Output of a DFT surrogate for materials that may not exist (not simulated directly):

Compound; Functional; Remark; Young modulus [GPa]
amorphous Si85Y11Ca4 oxynitride with 76% N; ML-r2SCAN+rVV10; a learned potential made the glass; 187
amorphous Ta54B46 at 2.977 g/cm³; ML-r2SCAN+rVV10; a learned potential made the glass; 424
Sb0.36Te0.39S0.25 glass; ML-r2SCAN+rVV10; a learned potential made the glass; 20
Zr0.57Sc0.43O1.785 glass; ML-r2SCAN+rVV10; a learned potential made the glass; 141
amorphous Ni72Ti17Cu11; ML-DFT (r2SCAN); "a learned potential made the glass; the modulus is about 15% above a fully relaxed glass's"; 125
amorphous K50W50; ML-DFT (r2SCAN); "a learned potential made the glass; the modulus is about 15% above a fully relaxed glass's"; 22
Ga0.14Sb0.33Se0.53 glass; ML-r2SCAN+rVV10; a learned potential made the glass; 25
Te0.86Ta0.14O2.07 glass; ML-r2SCAN+rVV10; a learned potential made the glass; 51